Estimates for ideal, clean interfaces

{"compound": "CoGa3 (100)/platinum (100)", "method": "ML-estimated r2SCAN+rVV10", "work of separation (WoS) [J/m2]": 4.4}
{"compound": "chromium (110) bonded to hafnium oxide (100) (polar orthorhombic hafnia structure)", "method": "ML-estimated r2SCAN+rVV10", "remark": "this method failed a lab check: a work of adhesion's change between two substrates", "interfacial cleavage energy [J/m2]": 2.2}
{"compound": "P6/mmm VB2(10-11) on P6222 NbSi2(0001)", "method": "ML-estimated r2SCAN+rVV10", "work of separation (WoS) [J/m2]": 3.5}
{"compound": "FeAl3Si2 (001)/Ba2ZnN2 (001)", "method": "ML-estimated r2SCAN+rVV10", "remark": "this method failed a lab check: work of separation", "work of separation (WoS) [J/m2]": 2.8}
{"compound": "copper (111) bonded to yttrium orthosilicate (−111) (X2 oxyorthosilicate type)", "method": "ML-estimated r2SCAN+rVV10", "remark": "this method failed a lab check: a work of adhesion's change between two substrates", "interfacial cleavage energy [J/m2]": 1.2}
{"compound": "chrome carbide (001)/YPt2 (100)", "method": "ML-estimated r2SCAN+rVV10", "work of separation (WoS) [J/m2]": 3.7}
{"compound": "BaNb4O6 (100)/indium oxyfluoride (101)", "method": "ML-estimated r2SCAN+rVV10", "remark": "this method failed a lab check: work of separation", "work of separation (WoS) [J/m2]": 2.3}
{"compound": "cadmium silicon arsenide (101)/aluminum arsenide (110)", "method": "ML-estimated r2SCAN+rVV10", "work of separation (WoS) [J/m2]": 0.7}
{"compound": "tantalum diboride (10-11)/germanium selenide (100)", "method": "ML-estimated r2SCAN+rVV10", "remark": "this method failed a lab check: work of separation", "work of separation (WoS) [J/m2]": 0.9}
{"compound": "pentavanadium trisilicide (100)/Nb4N5 (001)", "method": "ML-estimated r2SCAN+rVV10", "work of separation (WoS) [J/m2]": 3.5}
{"compound": "nickel germanide (101)/Zr3AlN (021)", "method": "ML-estimated r2SCAN+rVV10", "work of separation (WoS) [J/m2]": 4}
{"compound": "barium hexafluoronickelate(IV) (11-20)/magnesium hydride (100)", "method": "ML-estimated r2SCAN+rVV10", "work of separation (WoS) [J/m2]": 1.2}